Estimates for ideal, clean interfaces

hexagonal Lu(0001) on top of cubic MgO(100)
functional: ML-r2SCAN+rVV10
remark: this method failed a lab check: work of separation
work of separation: 1.1 J m⁻²

cubic LaCd(100) on top of hexagonal TaB₂(0001)
functional: ML-r2SCAN+rVV10
work of separation: 3.8 J m⁻²

Sn(100) on ScB2(10−11) (aluminium diboride structure)
functional: ML-r2SCAN+rVV10
remark: this method has passed no lab check, and failed one on pairs that react
work of separation: 1.9 J m⁻²

cubic NdTe(100) on top of tetragonal HgCdTe₂(001) [zincblende (100)]
functional: ML-r2SCAN+rVV10
remark: this method failed a lab check: work of separation
work of separation: 0.9 J m⁻²

cubic VRh₃(110) on top of tetragonal ZnF₂(100)
functional: ML-r2SCAN+rVV10
remark: this method failed a lab check: work of separation
work of separation: 1.6 J m⁻²

P63mc GaN(10-10) on Fm-3m Ar(100)
functional: ML-r2SCAN+rVV10
work of separation: 0.2 J m⁻²

I4/mcm Ta2Si(112) on Cmc21 Si2N2O(010)
functional: ML-r2SCAN+rVV10
remark: this method failed a lab check: work of separation
work of separation: 3 J m⁻²

orthorhombic PtGe₂(101) on top of cubic Li(100)
functional: ML-r2SCAN+rVV10
work of separation: 2.2 J m⁻²

cubic LiZn(100) on top of orthorhombic YGe₃(010)
functional: ML-r2SCAN+rVV10
work of separation: 1.8 J m⁻²

tetragonal MgSiAs₂(101) on top of monoclinic Ga₂O₃(100)
functional: ML-r2SCAN+rVV10
work of separation: 0.7 J m⁻²

orthorhombic NbB(010) on top of hexagonal Hf(101̄1)
functional: ML-r2SCAN+rVV10
work of separation: 4.6 J m⁻²

cubic ScRh₃(111) on top of orthorhombic YGe₃(010)
functional: ML-r2SCAN+rVV10
work of separation: 3.9 J m⁻²

P42/mnm MoO2(100) on I4/mcm Nb5Si3(101)
functional: ML-r2SCAN+rVV10
work of separation: 2.6 J m⁻²

orthorhombic Y₃TaO₇(100) on top of orthorhombic Sr₂SnS₄(100)
functional: ML-r2SCAN+rVV10
work of separation: 1.3 J m⁻²

P4/mmm TiAl(101) on P6/mmm YCo5(0001)
functional: ML-r2SCAN+rVV10
work of separation: 4.9 J m⁻²

Rh(111)–wurtzite-type GaN(101̄0) interface
functional: ML-r2SCAN+rVV10
remark: this method failed its lab check
work of separation: 2.5 J m⁻²

cubic KCl(100) on top of cubic MgSe₂(100)
functional: ML-r2SCAN+rVV10
work of separation: 0.3 J m⁻²

orthorhombic Ta₅B₆(010) on top of tetragonal InGaSb₂(001) [zincblende (100)]
functional: ML-r2SCAN+rVV10
remark: this method failed a lab check: work of separation
work of separation: 1.8 J m⁻²

P6/mmm YbSi2(11-20) on F-43m InP(111)A
functional: ML-r2SCAN+rVV10
remark: this method failed a lab check: work of separation
work of separation: 1.5 J m⁻²

hexagonal Zr₅Al₃C(101̄0) on top of cubic ZrOS(110)
functional: ML-r2SCAN+rVV10
remark: this method failed a lab check: work of separation
work of separation: 2.1 J m⁻²

orthorhombic YSi(010) on top of hexagonal Nb₃Te₄(101̄0)
functional: ML-r2SCAN+rVV10
work of separation: 1.8 J m⁻²

orthorhombic Mo₂C(010) on top of cubic YRh₂(110)
functional: ML-r2SCAN+rVV10
work of separation: 4.1 J m⁻²

tetragonal MgSiAs₂(101) on top of cubic TiPtGe(100)
functional: ML-r2SCAN+rVV10
work of separation: 1.9 J m⁻²

cubic HgF₂(100) on top of rhombohedral NaN₃(011̄2)
functional: ML-r2SCAN+rVV10
work of separation: 0.7 J m⁻²